Properties predicted by machine learning for possibly hypothetical materials (not calculations).

ML-r²SCAN+rVV10 run on monoclinic C14H8N4S2 (P2_1/c) finished: density of states effective mass for electrons = 5.5 m_0
ML-r2SCAN run on Na2SmYO4 (P21) finished: density of states effective mass for electrons = 0.54 m_0